Task: estimate the ML-r2SCAN result for Sc2O3-GeO2 glass (38.9 mol% Sc2O3, balance GeO2) (remark: a learned potential made the glass).
Answer: predicted Eg (with band tails) 3.9 eV

Q: What does ML-r²SCAN+rVV10 with HSE06 band edges give for Au(111) in contact with La2O3(0001) (A-type sesquioxide structure)?
A: The n-type barrier height is 3.2 eV.

Q: What does ML-r²SCAN+rVV10 with HSE06 band edges give for monolayer antimonene on Pd(110) (remark: this method failed a lab check)?
A: The n-type barrier height is 1.0 eV.

Q: What does ML-r2SCAN give for the (111) surface of Y5Pt4Ge10 (P4/mbm)?
A: The surface formation energy is 1.3 J m-2.

Task: estimate the ML-r²SCAN+rVV10 result for P63/mmc GaSe(0001)/P-3m1 PtS2(0001) (remark: this method failed a lab check).
Answer: work of separation per unit area 0.3 J m-2

Task: estimate the ML-r²SCAN+rVV10 with HSE06 band edges result for the Fm-3m NbN(100)/Pbcn CaNb2O6(110) interface (remark: this method failed a lab check).
Answer: n-type barrier height 0.8 eV

Task: estimate the ML-r2SCAN result for GaCu5NiBe3 (P4mm, tetragonal).
Answer: predicted E_gap 0.0 eV

Task: estimate the ML-r2SCAN result for HfTi2CoIr2Rh3 (Amm2, orthorhombic).
Answer: elastic shear modulus 102 GPa